# Values estimated by a neural network for materials that may not exist (not simulated directly)

Formula & Method & Free energy of segregation to grain boundaries [eV] \\
\hline
In solute in Pt at 750 K & ML-r²SCAN & -0.16 \\
Rh solute in Al at 550 K & ML-r²SCAN & -0.51 \\
Zr in Mo at 550 K & ML-r²SCAN & -0.63 \\
Be solute in Al at 650 K & ML-r²SCAN & -0.37 \\
Zr solute in Co at 800 K & ML-r²SCAN & -0.97 \\
O in Ru at 550 K & ML-r²SCAN & -1.47 \\
Sr solute in Cu at 850 K & ML-r²SCAN & -1.93 \\
Co solute in Pt at 600 K & ML-r²SCAN & 0.05 \\
Ga in Ir at 450 K & ML-r²SCAN & -0.45 \\
As solute in Pd at 650 K & ML-r²SCAN & -0.65 \\
Sn solute in Al at 550 K & ML-r²SCAN & -0.67 \\
Sc solute in Ti at 850 K & ML-r²SCAN & -0.11 \\
Ge solute in Co at 600 K & ML-r²SCAN & -0.32 \\
Mn solute in Ag at 900 K & ML-r²SCAN & -0.01 \\
Cd solute in Au at 900 K & ML-r²SCAN & -0.22 \\
Pb solute in Ag at 400 K & ML-r²SCAN & -0.34 \\
Se solute in Mo at 500 K & ML-r²SCAN & -1.50 \\
Hg solute in Al at 800 K & ML-r²SCAN & -0.42 \\
I solute in Au at 600 K & ML-r²SCAN & -0.69 \\
Sn solute in Au at 850 K & ML-r²SCAN & -0.32 \\
S solute in Cu at 750 K & ML-r²SCAN & -0.95 \\
Ti solute in Cu at 400 K & ML-r²SCAN & -0.48 \\
N solute in Cu at 400 K & ML-r²SCAN & -0.68 \\
Tl in Ti at 450 K & ML-r²SCAN & -0.35 \\
Ca solute in Al at 500 K & ML-r²SCAN & -1.11 \\
Fe in hcp Co at 600 K & ML-r²SCAN & -0.13 \\
Br solute in Mo at 600 K & ML-r²SCAN & -1.75 \\
Ru solute in Ni at 400 K & ML-r²SCAN & -0.23 \\
Rh solute in Ni at 650 K & ML-r²SCAN & -0.25 \\
S solute in W at 600 K & ML-r²SCAN & -2.93 \\
Sb solute in Ta at 800 K & ML-r²SCAN & -0.69 \\
Ru solute in Ta at 650 K & ML-r²SCAN & -0.43 \\